AcZn (space group #221) by ML-r²SCAN => Drude plasma frequency 4.96 eV
Sb3Al4Pt2 (space group C2/m) by ML-r²SCAN => Drude plasma frequency 3.82 eV
Ti6Ge5 (space group #72) by ML-r²SCAN => Drude plasma frequency 2.06 eV
LiCo4CuSi2 (space group #123) by ML-r²SCAN => Drude plasma frequency 4.02 eV
CuIr2O6 (space group #136) by ML-r2SCAN+U => Drude plasma frequency 1.57 eV
Y5Sc5Ti2InAg (space group #166) by ML-r²SCAN => Drude plasma frequency 1.43 eV
Ti6TaLa2 (space group #72) by ML-r²SCAN => Drude plasma frequency 2.04 eV
Zr8FeBi3O8 (space group P-3m1) by ML-r2SCAN+rVV10 => Drude plasma frequency 2.61 eV
Au6PaO6 (space group R-3m) by ML-r²SCAN => Drude plasma frequency 2.02 eV
Co2CdZnN (space group #123) by ML-r²SCAN => Drude plasma frequency 2.82 eV
La5RhAg (space group C2/c) by ML-r²SCAN => Drude plasma frequency 1.98 eV
Ba10MgZn3Pd2Au5 (space group #136) by ML-r²SCAN => Drude plasma frequency 1.98 eV
Y3Ta3Ni2P2S5 (space group #129) by ML-r²SCAN => Drude plasma frequency 2.97 eV
Hf2Rh5Au (space group #55) by ML-r²SCAN => Drude plasma frequency 4.56 eV
RhTl3 (space group #62) by ML-r²SCAN => plasma energy ħω_p (r2SCAN) 3.33 eV
Ti6MnRu5 (space group #71) by ML-r²SCAN => Drude plasma frequency 4.26 eV
Ta2Co3Zn (space group P63/mmc) by ML-r2SCAN, from the Fermi surface => mean free-carrier plasma frequency ωpl 2.71 eV
tricopper phosphide (Cu3P) (space group #194) by ML-r2SCAN, from the Fermi surface => mean free-carrier plasma frequency ωpl 4.71 eV
Hf3ZrCu2 (space group P4mm) by ML-r²SCAN => Drude plasma frequency 3.38 eV
ordered Ba0.125Sr0.875Ge (space group #63) by ML-r2SCAN, from the Fermi surface => mean free-carrier plasma frequency ωpl 1.88 eV
YHfRuRh (space group #10) by ML-r²SCAN => Drude plasma frequency 3.89 eV
MnCo2Pt8 (space group #12) by ML-r²SCAN => Drude plasma frequency 3.55 eV
ScMg14Ag (space group #123) by ML-r²SCAN => Drude plasma frequency 4.75 eV
KAlBi (space group #57) by ML-r²SCAN => Drude plasma frequency 2.56 eV